a (101)-oriented Na8Mg8AsP7O32 surface [I-42m, tetragonal] was studied in ML-r2SCAN meta-GGA, where its ionization potential equals 5.55 eV.
a (112)-oriented Li2S2 surface [I-4, tetragonal] was studied in ML-r2SCAN meta-GGA, where its ionization potential equals 4.88 eV.
Within ML-r²SCAN+rVV10, a (0001)-oriented Mg2Al2Se5 surface [R-3m, rhombohedral] is found to have an ionization potential of 5.19 eV.
Within ML-r2SCAN meta-GGA, the (100) surface of B2O3 [Cmc21] is found to have an ionization potential of 8.86 eV.
Within ML-r²SCAN+rVV10, a (001)-oriented InSiS3 surface [C2/m, monoclinic] is found to have an ionization potential of 6.09 eV.
Within ML-r²SCAN+U, a (100)-oriented V3Co3NiHgF16 surface [Imm2, orthorhombic] is found to have an ionization potential of 5.72 eV.
The (001) surface of Sr2PuHfO6 [C2/m] was studied in ML-r2SCAN meta-GGA, where its ionization potential equals 3.24 eV.
a (10-17)-oriented CuScO2 surface [R-3m, rhombohedral] was studied in ML-r2SCAN meta-GGA, where its ionization potential equals 4.75 eV.
a (01-1)-oriented Ba6Al3Ga3N10 surface [P-1, triclinic] was studied in ML-r²SCAN+rVV10, where its ionization potential equals 2.06 eV.
Within ML-r²SCAN+U+rVV10, a (100)-oriented Rb2V4O11 surface [P-1, triclinic] is found to have an ionization potential of 6.30 eV.
a (11-23)-oriented Ge3C2N6 surface [R-3c, rhombohedral] was studied in ML-r2SCAN meta-GGA, where its ionization potential equals 5.83 eV.
Within ML-r²SCAN+U+rVV10, the (111) surface of YMo2O4 [C2/c] is found to have an ionization potential of 4.07 eV.
The (104) surface of Tl4ZrO4 [P-1] was studied in ML-r2SCAN meta-GGA, where its ionization potential equals 4.85 eV.
Within ML-r2SCAN meta-GGA, a (100)-oriented TmAgMo2O8 surface [P2/c, monoclinic] (remark: 4f levels left out) is found to have an ionization potential of 6.08 eV.
a (10-1)-oriented CdAsO2Cl surface [P2_1/m, monoclinic] was studied in ML-r²SCAN+rVV10, where its ionization potential equals 6.62 eV.
a (112)-oriented Ca2AlOsS6 surface [P2_1/c, monoclinic] was studied in ML-r2SCAN meta-GGA, where its ionization potential equals 5.65 eV.